Surrogate-model predictions

estimated r2SCAN+rVV10 gives Fm-3m TaC(100) on R-3m PtCoO2(11-20) a work of separation of 2.21 J/m².
estimated r2SCAN+rVV10 gives Fm-3m Pd(111) on P6222 TaGe2(10-11) a work of separation of 3.81 J/m².
estimated r2SCAN+rVV10 predicts that BaPd(111) on Pd4S(100) has a work of separation of 2.47 J/m².
estimated r2SCAN+rVV10 predicts that hexagonal NbN(10-10) on HfB2(10-11) has a work of separation of 3.02 J/m².